# Predictions of a model fitted to DFT for possibly hypothetical materials (not calculations)

At the ML-r²SCAN+rVV10 level, LaOS (110) [Cmce] grown on Ni₂Si (100) [Pnma] (remark: this method failed a lab check) shows a W_sep of 1.82 J/m2.
At the ML-r²SCAN+rVV10 level, MoC (101̄1) [P6̄m2] grown on PbF₂ (110) [Fm3̄m] (remark: this method failed a lab check) shows a W_sep of 1.27 J/m2.
According to ML-r²SCAN+rVV10, Rb₂HgO₂ (001) [I4/mmm] grown on K₂S (110) [Fm3̄m], coincidence cell 2 (remark: this method failed a lab check) has a W_sep of 0.28 J/m2.
According to ML-r²SCAN+rVV10, Fm-3m SrF2(111) on P-3m1 CaCd2Sb2(0001) (remark: this method failed a lab check) has a W_sep of 0.40 J/m2.
At the ML-r²SCAN+rVV10 level, Mg₂PN₃ (100) [Cmc2₁] grown on AlN (101̄0) [P6₃mc] (remark: this method failed a lab check) shows a W_sep of 2.49 J/m2.
At the ML-r²SCAN+rVV10 level, TiNb₃O₆ (101̄1) [R3̄] grown on ZnAs (100) [Pbca] (remark: this method failed a lab check) shows a W_sep of 0.89 J/m2.
At the ML-r²SCAN+rVV10 level, Fm-3m Ag(100) on P3221 SiO2(10-10) (remark: this method failed a lab check) shows a W_sep of 1.53 J/m2.
According to ML-r²SCAN+rVV10, SrBi₂Ta₂O₉ (110) [Cmc2₁] grown on Al₂O₃ (0001) [R3̄c], coincidence cell 2 (remark: this method failed a lab check) has a W_sep of 1.74 J/m2.
According to ML-r²SCAN+rVV10, Rb₂Se₃ (010) [Cmc2₁] grown on Ge (100) [Fd3̄m], coincidence cell 3 (remark: this method failed a lab check) has a W_sep of 0.74 J/m2.
At the ML-r²SCAN+rVV10 level, Hf₅Ge₃ (101̄0) [P6₃/mcm] grown on GeSb₂Te₄ (0001) [R3̄m] (remark: this method failed a lab check) shows a W_sep of 2.16 J/m2.
According to ML-r²SCAN+rVV10, TiN (100) [Fm3̄m] grown on PbO (100) [Pbcm], coincidence cell 2 (remark: this method failed a lab check) has a W_sep of 0.46 J/m2.
At the ML-r²SCAN+rVV10 level, Pm-3m YMg(100) on P63/mmc Re(10-11), fit 3 (remark: this method failed a lab check) shows a W_sep of 3.65 J/m2.
At the ML-r²SCAN+rVV10 level, C2/m AlNbO4(110) on P-3m1 Ge2As2Te5(0001) (remark: this method failed a lab check) shows a W_sep of 0.32 J/m2.
At the ML-r²SCAN+rVV10 level, WO₃ (001) [P4/nmm] grown on CuMnAs (001) [P4/nmm] (remark: this method failed a lab check) shows a W_sep of 1.40 J/m2.
At the ML-r²SCAN+rVV10 level, InSb (110) [F4̄3m] grown on Mg (0001) [P6₃/mmc] (remark: this method failed a lab check) shows a W_sep of 0.92 J/m2.
At the ML-r²SCAN+rVV10 level, IrO₂ (110) [P4₂/mnm] grown on Co₂B (211) [I4/mcm] (remark: this method failed a lab check) shows a W_sep of 3.20 J/m2.
At the ML-r²SCAN+rVV10 level, MoSe₂ (0001) [P6₃/mmc] grown on SnO₂ (100) [P4₂/mnm] (remark: this method failed a lab check) shows a W_sep of 0.34 J/m2.
At the ML-r²SCAN+rVV10 level, YPt₃ (100) [Pm3̄m] grown on Zn₃P₂ (001) [P4₂/nmc] (remark: this method failed a lab check) shows a W_sep of 2.71 J/m2.
According to ML-r²SCAN+rVV10, P4/mmm PdHg(101) on P63/mmc MoS2(0001) (remark: this method failed a lab check) has a W_sep of 0.63 J/m2.
According to ML-r²SCAN+rVV10, MgCu₂ (110) [Fd3̄m] grown on AgCd₂GaS₄ (010) [Pmn2₁] (remark: this method failed a lab check) has a W_sep of 1.47 J/m2.
According to ML-r²SCAN+rVV10, P-31m Ta2N(10-10) on F-43m BP(110) (remark: this method failed a lab check) has a W_sep of 3.19 J/m2.
According to ML-r²SCAN+rVV10, BaAgSb (0001) [P6₃/mmc] grown on Pr (0001) [P6₃/mmc], coincidence cell 2 (remark: this method failed a lab check) has a W_sep of 0.86 J/m2.
According to ML-r²SCAN+rVV10, P-3m1 PtS2(0001) on R-3m Bi2Te2Se(0001) (remark: this method failed a lab check) has a W_sep of 0.28 J/m2.
According to ML-r²SCAN+rVV10, Pnma IrSi(101) on Cm AlGa3N4(010) [wurtzite (11-20)] (remark: this method failed a lab check) has a W_sep of 2.28 J/m2.